Machine-learning estimates for materials that may not exist

Crystal, Symmetry, Case, Functional, Remark, Result
monoclinic Nd3Au3Ge4, "C2, No. 5", -, ML-r²SCAN+rVV10, -, bulk modulus 96 GPa
crystalline ZrMoN2 on amorphous Al2O3, -, -, ML-r2SCAN meta-GGA, a learned potential made the glass; this method failed a lab check, effective work function 3.30 eV
Y3SnCrSe7, Pn-3, -, ML-r²SCAN+rVV10, -, estimated band gap 0.49 eV
C24H26N8, P-1, (010) surface, ML-r²SCAN+rVV10, -, surface energy 0.11 J/m²
"orthorhombic Pd2B (101)/cubic Al (111) interface, lattice match 4", -, -, ML-r²SCAN+rVV10, this method failed a lab check, work of separation 3.04 J/m²
tetragonal CaZnSbF, "P4/nmm, No. 129", -, ML-r2SCAN meta-GGA, without LO-TO splitting, top optical phonon 291 cm⁻¹
monazite-type cerium phosphate, -, -, ML-r²SCAN+U, -, hole mass 38 m_e
K (110)–wolframite-type MgWO4 (010) interface, -, -, ML-r²SCAN+rVV10 with HSE06 band edges, -, electron barrier 0.22 eV
orthorhombic ZrSnO4, "Cmmm, No. 65", Cu_i defect, "an ML model of the study of a defect (r²SCAN, against HSE06's band edges)", further charges may be stable, "defect's formation energy in mid-gap, under the growth that favours it 1.25 eV"
Zr6Ti4Al3Sb3, P-62m, -, ML-r2SCAN meta-GGA, -, estimated band gap 0.00 eV
monoclinic Hf2ZrO6, "P2_1/c, No. 14", -, ML-r2SCAN meta-GGA, -, electronic permittivity 4.64
hexagonal ScNaS2, "P6_3/mmc, No. 194", -, ML-r2SCAN meta-GGA, without LO-TO splitting, top optical phonon 358 cm⁻¹
Ge5Se6, R-3m, "neutral Se vacancy, Se-rich", ML-r²SCAN+D4, -, defect formation energy 1.13 eV
hexagonal NaZn3B, "P6/mmm, No. 191", (10-12) surface, ML-r2SCAN meta-GGA, -, work function 3.51 eV
cubic Mg3AsN, "Pm-3m, No. 221", "Vac_N^{×} defect, N-rich conditions", ML-r2SCAN meta-GGA, -, defect formation energy 4.27 eV
Hg0.3125Cd0.6875Se0.375Te0.625–CdTe heterointerface on a (001) CdTe substrate, -, -, ML-HSE06 with spin–orbit coupling, this method failed a lab check, hole barrier from the first layer into the second 0.06 eV
tetragonal TiVZn2, "P4/mmm, No. 123", (001) surface, ML-r2SCAN meta-GGA, -, adsorption energy of S by r2SCAN -3.48 eV
a-Mg45Ge27Te28, -, -, ML-r²SCAN+rVV10, a learned potential made the glass, Young's modulus 47.4 GPa
PdCu in contact with InGaAs2 (001), -, -, ML-r2SCAN meta-GGA, -, interface energy 0.18 J/m²
orthorhombic Cr3Pt5, "Cmmm, No. 65", (100) surface, ML-r2SCAN meta-GGA, -, work function 4.68 eV
monoclinic ZrTe3 (001)/cubic ScNiBi (100) interface, -, -, ML-r²SCAN+rVV10, this method failed a lab check, work of separation 1.20 J/m²
SrSe2O5, P1, -, ML-HSE06 hybrid DFT, -, estimated band gap 4.67 eV
hexagonal MgTe (10-10) on cubic GaP (100), -, -, ML-r²SCAN+rVV10 with HSE06 band edges, -, valence offset (film less substrate) -0.38 eV
TiZn3 in contact with AlSb (001), -, -, ML-r2SCAN meta-GGA, -, interface energy 0.76 J/m²